According to ML-HSE06, NaGeBO3 [P63] (remark: without LO-TO splitting) has a maximum zone-center phonon frequency (no LO-TO splitting) of 1341 1/cm. According to ML-r²SCAN+rVV10, a film of YH₂(111) on Li₂CN₂(213) (remark: this method failed a lab check) has a work of separation of 0.56 J m-2. According to ML-r²SCAN+rVV10, a film of GaAs(110) on Zr₃GeO₈(101) (remark: this method failed a lab check) has a work of separation of 0.84 J m-2. At the ML-r²SCAN with HSE06 band edges level, InP(110) with an YIn₃ overlayer (remark: this method failed a lab check) shows a Schottky barrier height for electrons of 0.13 eV.